Surrogate-model predictions

Task: estimate the ML-estimated r²SCAN+rVV10 result for P63/mcm Hf5Si3(0001) on Pm-3m HfRu(111).
Answer: work of separation 5.52 J/m²

Task: estimate the ML-estimated r²SCAN+rVV10 result for rhombohedral Sb(0001)/trigonal Co2AlSi2(01-11).
Answer: work of separation 1.03 J/m²

Q: What does ML-estimated r²SCAN+rVV10 give for hexagonal TaSi2(10-10)/CaCu5-type YCo5(10-10)?
A: The work of separation is 4.97 J/m².

Q: What does ML-estimated r²SCAN+rVV10 give for orthorhombic Co2Si(100)/cubic V3Sn(100)?
A: The work of separation is 5.41 J/m².